Neural-network predictions

ML-r²SCAN+rVV10 and r²SCAN gives triclinic C21H14N4 in P-1, triclinic a hole Frohlich coupling of 1.79.